Properties predicted by machine learning for known or invented materials

Fe1 Mg1 O4 Rh1 in P3m1
functional: ML-r²SCAN+U and HSE06
ε_inf: 5.20

Ga1 Hf1 O5 Sc1 in Cmc21
functional: ML-DFT-r2SCAN
high-frequency dielectric constant ε∞ (r2SCAN): 3.86

Mg2Be3Cd3Se4S4 in I-42m
functional: ML-DFT-r2SCAN
high-frequency dielectric constant ε∞ (r2SCAN): 5.20

KNdP2S6 in P21
functional: ML-DFT-r2SCAN
ε_inf: 4.62

Ge1 In2 N4 Zn1 in I-42m
functional: ML-DFT-r2SCAN
ε_inf: 7.09

Cs1 F3 K1 O3 Tc1 in Pma2
functional: ML-DFT-r2SCAN
high-frequency dielectric constant ε∞ (r2SCAN): 2.51

As1 Cu1 O5 Sc1 in Pnma
functional: ML-DFT-HSE06
ε_inf: 3.54

Mo3 O14 V2 in Cm
functional: ML-DFT-r2SCAN
high-frequency dielectric constant ε∞ (r2SCAN): 5.38